Zn$_3$Ho (Pm$\bar{3}$m) was studied in ML-r²SCAN, where its bare plasma frequency ω$_{pl}$ equals 6.51 eV. Within ML-r²SCAN, CaTi5Zn3PtW (P-1) is found to have a bare plasma frequency ω$_{pl}$ of 2.10 eV. Within ML-r²SCAN, Mg3Ag3Au2 (Pmmm) is found to have a bare plasma frequency ω$_{pl}$ of 7.79 eV. Within ML-r2SCAN+rVV10, Ba$_2$CaInO (P4/mmm) is found to have a bare plasma frequency ω$_{pl}$ of 2.44 eV. Within ML-r²SCAN, SrCa2Ir2 (P4/mbm) is found to have a bare plasma frequency ω$_{pl}$ of 2.27 eV. Within ML-r²SCAN, Hf$_2$Sn$_2$Fe (C2/m) is found to have a bare plasma frequency ω$_{pl}$ of 2.28 eV. Gd2SbS (Cmcm) was studied in ML-r2SCAN+rVV10, where its bare plasma frequency ω$_{pl}$ equals 2.90 eV. YbZnIn (P6$_3$/mmc) was studied in ML-r²SCAN, where its bare plasma frequency ω$_{pl}$ equals 4.13 eV.